# Values estimated by a neural network for real and hypothetical materials (not simulated directly)

Compound & Symmetry & Case & Functional & Remark & Result \\
\hline
amorphous Y34Si26La25Sr15 oxynitride with 43% N & - & - & ML-r2SCAN+rVV10 & a learned potential made the glass & formation energy per atom (E$_{form}$) -2.6 eV per atom \\
Cr(110)/IrO$_{2}$(110) & - & - & ML-r2SCAN+rVV10 & this method failed a lab check & work of separation 4.1 J m⁻² \\
K$_{3}$BP$_{2}$ & P2$_{1}$/c, monoclinic & phosphorus vacancy (V$_{\mathrm{P}}$) & ML-HSE & further charges may be stable & trap level E$_{t}$ − E$_{v}$ (+1/0) 1.8 eV \\
YCuS$_{2}$(100)/CdTe(110) & - & - & ML-r2SCAN+rVV10 & this method failed a lab check & work of separation 0.3 J m⁻² \\